Rough figures, taken from calculations and perturbed at random

approximate HSE06 predicts that B on C's site next to interstitial C in 4H-SiC (P63mc) (remark: B_C–C_i(+1) has rearranged away from the named sites) has a complex binding energy for B_{C}^- + C_{i}^2+ -> (B_{C}–C_{i})^+ (positive = bound) of 3.87 eV.